{"formula": "Fm-3m ZrO2(111) on P63mc ZnS(0001)A [4H polytype]", "xc": "ML-r2SCAN+rVV10 with HSE06 band edges", "valence band lineup (ZrO2 measured from ZnS) [eV]": -1.5}